# Learned estimates of DFT results for materials that may not exist (not calculations)

| formula | space group | theory | predicted E_g [eV] |
|---|---|---|---|
| CsMgCoH6 | P312 | ML-HSE06 | 4.10 |
| RbTl3(TeO3)2 | P-3 | ML-HSE06 | 3.25 |
| Li6CaI8 | Fm-3m | ML-HSE06 | 5.00 |
| Li3Sc3Te2Se4 | C2/m | ML-HSE06 | 1.38 |
| Ca2LaSe3 | P-3m1 | ML-HSE06 | 0.00 |
| ordered Cs0.125Rb0.875Au | R-3m | ML-HSE06 | 1.47 |
| KRhSe2 | R-3m | ML-HSE06 | 1.61 |
| Ge4Se3Pd2 | C2/m | ML-HSE06 | 0.00 |
| Cu6ScO8 | Fm-3m | ML-HSE06 | 0.00 |
| Sr3SnO4 | Pbcm | ML-GW (G₀W₀@r2SCAN) | 3.80 |
| V3Se4S2 | P-6m2 | ML-HSE06 | 0.00 |
| ordered Cd0.5Mg0.5Te | I-42d | ML-HSE06+D3 | 2.49 |
| Rb3Rh2I9 | P-3m1 | ML-HSE06 | 1.62 |
| Rh3USb5 | Immm | ML-HSE06 | 0.00 |
| NaLi3N | Fd-3m | ML-HSE06 | 0.00 |
| CsTcO2F4 | Cm | ML-HSE06 | 4.35 |
| Sr2MgCd2Ge2Se2S8 | P21/c | ML-HSE06 | 2.71 |
| Na2TiSi3O7 | C2/c | ML-GW (G₀W₀@r2SCAN) | 2.79 |
| Cs5Sb2Nb3O10F10 | Pc | an ML model of an optimally tuned hybrid with r2SCAN's spin-orbit coupling | 5.25 |
| C22H18Cl2B2Pd | P-1 | ML-HSE06 | 3.29 |
| Li2ZnIn2Se5 | C2221 | ML-HSE06 | 2.34 |
| Ra3HfSn12O16 | Pm | ML-HSE06 | 1.54 |
| Sc8Ni2Se5S3N | P1 | ML-HSE06 | 0.10 |
| Ca2TiO4 | Fd-3m | ML-GW (G₀W₀@r2SCAN) | 6.69 |